Estimates for ideal, clean interfaces

1. pentatitanium trisilicide (10-10) (P6_3/mcm) on top of cobalt(100) (Fm-3m): ML-predicted r2SCAN+rVV10 work of separation (WoS) 5.21 J/m²
2. nickel(110) (Fm-3m) on top of germanium telluride (100) (Fm-3m): ML-predicted r2SCAN+rVV10 (remark: this method failed a lab check: work of separation) work of separation (WoS) 2.61 J/m²
3. hafnium monosilicide (001) (Pnma) on top of chromium aluminum carbide (0001) (P6_3/mmc): ML-predicted r2SCAN+rVV10 work of separation (WoS) 3.93 J/m²
4. dititanium oxide (10-10) (P-3m1) on top of Ru7B3(10-10) (P6_3mc): ML-predicted r2SCAN+rVV10 work of separation (WoS) 6.19 J/m²
5. Hf3Al3C5(0001) (P6_3/mmc) on top of silver sulfate (001) (Fddd): ML-predicted r2SCAN+rVV10 (remark: this method failed a lab check: work of separation) work of separation (WoS) 2.64 J/m²
6. La2BiO2(101) (I4/mmm) on top of niobium phosphide (101) (I4_1md): ML-predicted r2SCAN+rVV10 work of separation (WoS) 1.73 J/m²
7. lanthanum(0001) (P6_3/mmc) on top of niobium arsenide (101) (I4_1md): ML-predicted r2SCAN+rVV10 work of separation (WoS) 2.98 J/m²
8. copper antimony disulfide (001) (Pnma) on top of RbDyO2(10-11) (R-3m): ML-predicted r2SCAN+rVV10 work of separation (WoS) 0.47 J/m²
9. osmium(0001) bonded to yttrium monosilicide (111): ML-predicted r2SCAN+rVV10 (remark: this method has passed no lab check, and failed one on pairs that react) interfacial cleavage energy 3.68 J/m²
10. Fm-3m Ir(111) on P-3m1 CaMg2Bi2(0001): ML-predicted r2SCAN+rVV10 (remark: this method failed a lab check: work of separation) work of separation (WoS) 2.2 J/m²
11. Ti6Ge5(010) (Ibam) on top of potassium(100) (Im-3m): ML-predicted r2SCAN+rVV10 work of separation (WoS) 1 J/m²
12. ScPt(110) (Pm-3m) on top of tantalum pentoxide (100) (C2/c): ML-predicted r2SCAN+rVV10 (remark: this method failed a lab check: work of separation) work of separation (WoS) 1.96 J/m²
13. ruthenium(0001) (P6_3/mmc) on top of dititanium carbide (111) (Fd-3m): ML-predicted r2SCAN+rVV10 work of separation (WoS) 5.69 J/m²
14. Pnma PbBr2(001) on F-43m InP(111)B: ML-predicted r2SCAN+rVV10 work of separation (WoS) 0.37 J/m²
15. LaRh(010) (Cmcm) on top of Zr5Si3(10-10) (P6_3/mcm): ML-predicted r2SCAN+rVV10 work of separation (WoS) 2.42 J/m²
16. vanadium aluminum carbide (0001) (P6_3/mmc) on top of potassium antimonide (0001) (P6_3/mmc): ML-predicted r2SCAN+rVV10 (remark: this method failed a lab check: work of separation) work of separation (WoS) 0.82 J/m²
17. rhenium(0001) (P6_3/mmc) on top of Zr5Al3C(0001) (P6_3/mcm): ML-predicted r2SCAN+rVV10 work of separation (WoS) 4.4 J/m²
18. RbErO2(10-14) (R-3m) on top of mercuric fluoride (111) (Fm-3m): ML-predicted r2SCAN+rVV10 work of separation (WoS) 1.28 J/m²
19. Fm-3m Ag(100) on Pm-3m BaZrO3(110): ML-predicted r2SCAN+rVV10 (remark: this method failed a lab check: work of separation) work of separation (WoS) 0.84 J/m²
20. FeCo(110) (Pm-3m) on top of titanium aluminide (110) (P4/mmm): ML-predicted r2SCAN+rVV10 work of separation (WoS) 4.16 J/m²
21. cobalt(10-10) (P6_3/mmc) on top of germanium(100) (Fd-3m): ML-predicted r2SCAN+rVV10 (remark: this method failed a lab check: work of separation) work of separation (WoS) 3.07 J/m²
22. beryllium(10-10) (P6_3/mmc) on top of PtCoO2(0001) (R-3m): ML-predicted r2SCAN+rVV10 work of separation (WoS) 6.19 J/m²
23. I-4 Ni3P(110) on Pm-3m SrTl(100): ML-predicted r2SCAN+rVV10 work of separation (WoS) 2.14 J/m²
24. lead(001) bonded to ruthenium dioxide (100): ML-predicted r2SCAN+rVV10 (remark: this method has passed no lab check, and failed one on pairs that react) interfacial cleavage energy 1.18 J/m²
25. R-3c Ni3C(11-23) on Pm-3m CoAl(110): ML-predicted r2SCAN+rVV10 work of separation (WoS) 4.18 J/m²
26. Pm-3m Ni3Si(111) on Pnma NdBO3(100): ML-predicted r2SCAN+rVV10 (remark: this method failed a lab check: work of separation) work of separation (WoS) 1.38 J/m²
27. LaPt2(100) (Fd-3m) on top of zinc sulfide (110) (F-43m): ML-predicted r2SCAN+rVV10 (remark: this method failed a lab check: work of separation) work of separation (WoS) 1.62 J/m²
28. Pm-3m MgAg(110) on P-3m1 SiTe2(0001): ML-predicted r2SCAN+rVV10 work of separation (WoS) 1.29 J/m²
29. titanium digermanide (010) (Fddd) on top of tantalum(100) (Im-3m): ML-predicted r2SCAN+rVV10 work of separation (WoS) 3.67 J/m²
30. ZrRu(100) (Pm-3m) on top of tantalum nitride (10-10) (P-6m2): ML-predicted r2SCAN+rVV10 work of separation (WoS) 3.93 J/m²
31. cesium(100) (Im-3m) on top of InGaSb2(112) (P-4m2) [zincblende (110)]: ML-predicted r2SCAN+rVV10 (remark: this method failed a lab check: work of separation) work of separation (WoS) 0.88 J/m²
32. I4/mmm Ba2SnO4(001) on R-3m Ba3V2O8(0001): ML-predicted r2SCAN+rVV10 work of separation (WoS) 0.53 J/m²